Estimated by a model fitted to DFT

ML-predicted HSE06 hybrid DFT gives the (Ge_Ga–K_i) defect complex in GaN (gallium(III) nitride) (remark: shallow levels aren't counted) a trap level E_t − E_v (2+/0) of 3.15 eV. estimated HSE06 hybrid DFT gives the (Ta_Hf–Cr_i) defect complex in polar orthorhombic hafnium dioxide in Pca21, No. 29 (remark: shallow levels aren't counted) an acceptor ionization energy (0/1−) of 4.83 eV. ML-HSE06 hybrid DFT predicts that the (Mg_Al–Re_La) defect complex in rhombohedral lanthanum aluminum oxide in R-3c, No. 167 (remark: shallow levels aren't counted) has a trap level E_t − E_v (3+/2+) of 1.4 eV. ML-estimated HSE06 hybrid DFT gives the (Al_Si–Mn_i) defect complex in 4H-carborundum in P63mc, No. 186 (remark: shallow levels aren't counted) an acceptor ionization energy (0/1−) of 2.63 eV. surrogate HSE06 hybrid DFT predicts that a complex of a S-for-O substitution and a vanadium interstitial defect in α-aluminium oxide in R-3c, No. 167 (remark: shallow levels aren't counted) has a trap level E_t − E_v (3+/2+) of 2.46 eV. ML-predicted HSE06 hybrid DFT predicts that the (B_Si–Sc_Si) defect complex in alpha-quartz silicon dioxide in P3221, No. 154 (remark: shallow levels aren't counted) has a trap level E_t − E_v (1+/0) of 0.38 eV. ML-predicted HSE06 hybrid DFT predicts that the (K_Si–Va_O) defect complex in Si2N2O (disilicon dinitride oxide) in Cmc21, No. 36 (remark: shallow levels aren't counted) has a trap level E_t − E_v (1−/2−) of 3.45 eV. surrogate HSE06 hybrid DFT gives F on P's site next to Mg on In's site in zinc-blende InP in F-43m (remark: shallow levels aren't counted) an acceptor ionization energy (0/1−) of 1.24 eV. ML-estimated HSE06 hybrid DFT gives a complex of a Sc-for-Mg substitution and a vanadium interstitial defect in MgO (magnesia) (remark: shallow levels aren't counted) a trap level E_t − E_v (3+/2+) of 3.4 eV. ML-estimated HSE06 hybrid DFT predicts that the (Fe_La–F_i) defect complex in hexagonal lanthanum(III) oxide (remark: shallow levels aren't counted) has a trap level E_t − E_v (2+/1+) of 0.33 eV. ML-predicted HSE06 hybrid DFT predicts that La on W's site next to interstitial H in 2H-WSe2 in P63/mmc (remark: shallow levels aren't counted) has an acceptor ionization energy (0/1−) of 0.66 eV. ML-estimated HSE06 hybrid DFT gives the (Se_N–Fe_i) defect complex in β-trisilicon tetranitride (remark: shallow levels aren't counted) a trap level E_t − E_v (3+/2+) of 0.05 eV. surrogate HSE06 hybrid DFT predicts that the (N_i–Na_i) defect complex in anatase titania (remark: shallow levels aren't counted) has a trap level E_t − E_v (1+/0) of 2.39 eV. ML-predicted HSE06 hybrid DFT gives the (Ca_Ga–Zn_Ga) defect complex in GaAs (gallium(III) arsenide) (remark: shallow levels aren't counted) a trap level E_t − E_v (1−/2−) of 0.29 eV. surrogate HSE06 hybrid DFT predicts that the (Hf_Zn–Re_Zn) defect complex in InGaZnO4 (indium gallium zinc oxide) in P2/m, No. 10 (an ordered alloy) (remark: shallow levels aren't counted) has a trap level E_t − E_v (5+/4+) of 1.19 eV. ML-HSE06 hybrid DFT gives the (B_Ga–Be_i) defect complex in monoclinic gallia (remark: shallow levels aren't counted) a trap level E_t − E_v (2+/0) of 3.98 eV.